# Estimates from a network trained on simulations for possibly hypothetical materials

Within ML-r2SCAN+rVV10 with HSE06 band edges, scheelite-structured HfGeO4(001) covered by Pt3Sn(111) is found to have an electron barrier of 2.1 eV. rhombohedral trifluoride-structured AlF3(10−10) covered by Cu(111) was studied in ML-r2SCAN+rVV10 with HSE06 band edges, where its electron barrier equals 2.5 eV. Within ML-r2SCAN+rVV10 with HSE06 band edges, calcite-structured MgCO3(10−14) covered by Nb(110) is found to have an electron barrier of 2.1 eV. Within ML-r2SCAN+rVV10 with HSE06 band edges, rock salt-structured NaF(110) covered by AgMg(110) is found to have an electron barrier of 2.0 eV. Sr-terminated orthorhombic perovskite-structured SrZrO3(010) covered by Cu(001) was studied in ML-r2SCAN+rVV10 with HSE06 band edges, where its electron barrier equals 1.9 eV. Within ML-r2SCAN+rVV10 with HSE06 band edges, rutile-structured SnO2(101) covered by Pd(111) is found to have an electron barrier of 0.4 eV. Within ML-r2SCAN+rVV10 with HSE06 band edges, scheelite-structured CaWO4(001) covered by Sb(0001) is found to have an electron barrier of 1.4 eV. Within ML-r2SCAN+rVV10 with HSE06 band edges, monazite-structured LaPO4(001) covered by TiN(001) is found to have an electron barrier of 2.1 eV. Ca-terminated orthorhombic perovskite-structured CaTiO3(010) covered by Mo(110) was studied in ML-r2SCAN+rVV10 with HSE06 band edges, where its electron barrier equals 0.3 eV. Ru(0001) on BeO(11−20) (wurtzite structure) was studied in ML-r2SCAN+rVV10 with HSE06 band edges, where its electron barrier equals 5.3 eV. Ga2O3(0001) (corundum type) covered by Rh(001) was studied in ML-r2SCAN+rVV10 with HSE06 band edges, where its electron barrier equals 1.9 eV. scheelite-structured SrMoO4(112) covered by Ag(111) was studied in ML-r2SCAN+rVV10 with HSE06 band edges, where its electron barrier equals 1.1 eV. M′-fergusonite-structured YTaO4(010) covered by Ir(001) was studied in ML-r2SCAN+rVV10 with HSE06 band edges, where its electron barrier equals 1.7 eV. Within ML-r2SCAN+rVV10 with HSE06 band edges, rock salt-structured NaF(110) covered by Au(001) is found to have an electron barrier of 4.5 eV. ZrO2(100) (polar orthorhombic hafnia type) covered by Zr(0001) was studied in ML-r2SCAN+rVV10 with HSE06 band edges, where its electron barrier equals 1.1 eV. Within ML-r2SCAN+rVV10 with HSE06 band edges, Cr(110) on LiGaO2(010) (β-NaFeO2 structure) is found to have an electron barrier of 1.0 eV.